Properties predicted by machine learning for possibly hypothetical materials (not calculations).

When single-layer bismuth oxyiodide on a titanium(10-10) electrode is calculated with ML-r2SCAN+rVV10 with HSE06 band edges (remark: this method failed a lab check), the n-type Schottky barrier is -0.65 eV.

When single-layer platinum diselenide on an arsenic(01-12) electrode is calculated with ML-r2SCAN+rVV10 with HSE06 band edges (remark: this method failed a lab check), the n-type Schottky barrier is 0.56 eV.

When single-layer gallium telluride on a nickel disilicide (111) electrode is calculated with ML-r2SCAN+rVV10 with HSE06 band edges (remark: this method failed a lab check), the n-type Schottky barrier is 0.91 eV.

We ran ML-r2SCAN+rVV10 with HSE06 band edges on single-layer antimonene on an iridium oxide (110) electrode (remark: this method failed a lab check) and found that its n-type Schottky barrier is 0.81 eV.

We ran ML-r2SCAN+rVV10 with HSE06 band edges on monolayer ZrSe3 on TiC(100) (remark: this method failed a lab check) and found that its n-type Schottky barrier is 0.44 eV.

We ran ML-r2SCAN+rVV10 with HSE06 band edges on monolayer arsenene on Tl(0001) (remark: this method failed a lab check) and found that its n-type Schottky barrier is 0.49 eV.

We ran ML-r2SCAN+rVV10 with HSE06 band edges on single-layer antimony telluride on a nickel monoaluminide (110) electrode (remark: this method failed a lab check) and found that its n-type Schottky barrier is -0.26 eV.

When single-layer MoSSe (Se side down) on an indium(101) electrode is calculated with ML-r2SCAN+rVV10 with HSE06 band edges (remark: this method failed a lab check), the n-type Schottky barrier is 0.55 eV.

When monolayer Bi2Te3 on Pb(111) is calculated with ML-r2SCAN+rVV10 with HSE06 band edges (remark: this method failed a lab check), the n-type Schottky barrier is -0.76 eV.

When single-layer bismuth oxychloride on an yttrium(0001) electrode is calculated with ML-r2SCAN+rVV10 with HSE06 band edges (remark: this method failed a lab check), the n-type Schottky barrier is 0.33 eV.

When single-layer bismuth selenide on a zirconium carbide (100) electrode is calculated with ML-r2SCAN+rVV10 with HSE06 band edges (remark: this method failed a lab check), the n-type Schottky barrier is -0.85 eV.

When single-layer phosphorene on a ruthenium(10-10) electrode is calculated with ML-r2SCAN+rVV10 with HSE06 band edges (remark: this method failed a lab check), the n-type Schottky barrier is 0.58 eV.